(102)-oriented CdSnS surface in P21/m by an ML model of the study of adsorption in HSE06 (starting from r²SCAN's structures) → ΔE_ads(CO) at the HSE06 level -0.1 eV
(010)-oriented La2CuSi2 surface in C2/m by an ML model of the study of adsorption in HSE06 (starting from r²SCAN's structures) → ΔE_H* (HSE06) -0.8 eV
(100)-oriented Sr3Th2HfP6 surface in C2/m by ML-r2SCAN → ΔE_O* (r2SCAN) -0.5 eV
(010)-oriented ScCoB3 surface in Cmcm by ML-RPBE → N adsorption energy (RPBE) -0.8 eV
(100)-oriented FeV3N4 surface in I4/mmm by ML-r2SCAN → ΔE_N* (r2SCAN) 0.6 eV
Ni5AlGe in P4/mmm, (110) surface by an ML model of the study of adsorption in HSE06+D4 (starting from r²SCAN's structures) → HSE06-D4 adsorption energy of HCOO -2.3 eV
(101)-oriented BeTiAs2 surface in I-42d by an ML model of the study of adsorption in HSE06+D4 (starting from r²SCAN's structures) → HSE06-D4 adsorption energy of CO -1.4 eV
(105)-oriented Ag3In8Ga surface in I4/mmm by ML-r2SCAN → ΔE_H* (r2SCAN) 0.2 eV
(10-10)-oriented ZnMoN2 surface in P63mc by an ML model of the study of adsorption in HSE06 (starting from r²SCAN's structures) → ΔE_ads(H2O) at the HSE06 level -1.2 eV
(041)-oriented Ta4SiTe4 surface in Pbam by ML-RPBE → H adsorption energy (RPBE) 0.8 eV
CaSc2O4 in Pnma, (001) surface by an ML model of the study of adsorption in HSE06 (starting from r²SCAN's structures) → ΔE_F* (HSE06) 0.8 eV
(011)-oriented FeGe surface in Immm by ML-RPBE → N adsorption energy (RPBE) 0.4 eV
CeEuSi6Ir2 in I4/m, (301) surface by an ML model of the study of adsorption in HSE06 (starting from r²SCAN's structures) → ΔE_H* (HSE06) -0.6 eV
Li2Cr4O13 in Pc, (010) surface by an ML model of the study of adsorption in HSE06 (starting from r²SCAN's structures) → ΔE_H* (HSE06) -1.3 eV
(110)-oriented Ti4N surface in Fdd2 by an ML model of the study of adsorption in HSE06 (starting from r²SCAN's structures) → ΔE_ads(OH) at the HSE06 level -2.7 eV
(01-13)-oriented MgInSn8Pt2 surface in P3m1 by ML-RPBE → RPBE adsorption energy of CO -0.5 eV
(100)-oriented Pt3Ni5B2 surface in P4/mbm by ML-r2SCAN → ΔE_F* (r2SCAN) -0.9 eV
(01-12)-oriented Y4PSe2 surface in R-3m by ML-RPBE → Cl adsorption energy (RPBE) -2.9 eV
(111)-oriented Ni7Ag2Pd7 surface in Fm-3m by ML-r2SCAN → ΔE_HCOO* (r2SCAN) -1.6 eV
(001)-oriented HfNbC2 surface in Amm2 by an ML model of the study of adsorption in HSE06+D4 (starting from r²SCAN's structures) → ΔE_ads of H (HSE06-D4) -0.1 eV
(201)-oriented CuP surface in Pnma by ML-RPBE → N adsorption energy (RPBE) 0.9 eV
(11-1)-oriented ReI3 surface in C2/m by an ML model of the study of adsorption in HSE06 (starting from r²SCAN+rVV10's structures) → ΔE_ads(CO) at the HSE06 level -0.4 eV
(100)-oriented Ni5IrZn4 surface in P4/mmm by ML-BEEF-vdW, on RPBE's structures → E_ads(H) from BEEF-vdW -0.5 eV
(011)-oriented HfNiAl2 surface in Cmcm by an ML model of the study of adsorption in HSE06+D4 (starting from r²SCAN's structures) → ΔE_ads of O (HSE06-D4) -2.7 eV